Surrogate-model predictions

hafnium dioxide (Pca2₁, No. 29), Al_{Hf}-Crᵢ pair by estimated HSE06 hybrid DFT => binding energy (positive if they attract) (Al_Hf(-1) + Cr_i(+2) → Al_Hf–Cr_i(+1)) 1.32 eV
rutile stannic oxide (P4₂/mnm, No. 136), Geᵢ diffusion, doubly positive by surrogate r2SCAN meta-GGA => migration barrier 1.11 eV